Estimated by a model fitted to DFT

cubic carbon (Fd$\bar{3}$m, #227), $\mathrm{Br_{C}}$–$\mathrm{Al_{C}}$ center by surrogate hybrid DFT (HSE06) -> binding energy of the complex for n-type limit, E$_{F}$ = E$_{c}$ (> 0 is attractive) 0.39 eV
zinc-blende AlAs (F-43m), As on Al's site next to Mg on Al's site by estimated hybrid DFT (HSE06) -> binding energy of the complex for p-type limit, E$_{F}$ = E$_{v}$ (> 0 is attractive) 0.71 eV
cubic scandium oxide (Ia$\bar{3}$, #206), $\mathrm{v_{Sc}}$–$\mathrm{Mg_{Sc}}$ center by surrogate hybrid DFT (HSE06) -> binding energy of the complex for ($\mathrm{Mg_{Sc}}$–$\mathrm{v_{Sc}}$) (q = -2) from $\mathrm{Mg_{Sc}}$ (q = -1) + $\mathrm{v_{Sc}}$ (q = -1) (> 0 is attractive) 0.31 eV
zinc selenide, vacancy-mediated Sb diffusion on the Zn sublattice, 1- charge state by surrogate hybrid DFT (HSE06) -> migration barrier 1.65 eV
hexagonal boron nitride, $\mathrm{Co_{i}}$–$\mathrm{Ca_{B}}$ center by estimated hybrid DFT (HSE06) -> binding energy of the complex for n-type limit, E$_{F}$ = E$_{c}$ (> 0 is attractive) 0.97 eV
4H-SiC (P63mc), vacancy of C next to interstitial vanadium (V, which isn't a vacancy) by surrogate hybrid DFT (HSE06) (remark: shallow levels aren't counted) -> trap level E$_{t}$ − E$_{v}$ (+2/+1) 0.87 eV
low quartz (silica), $\mathrm{Be_{i}}$–$\mathrm{Li_{Si}}$ center by ML-hybrid DFT (HSE06) (remark: shallow levels aren't counted) -> trap level E$_{t}$ − E$_{v}$ (0/-1) 3.64 eV
monoclinic HZO (Pc, #7), $\mathrm{Re_{Zr}}$–$\mathrm{Re_{Hf}}$ center, an ordered alloy by surrogate hybrid DFT (HSE06) (remark: shallow levels aren't counted) -> trap level E$_{t}$ − E$_{v}$ (-1/-2) 4.55 eV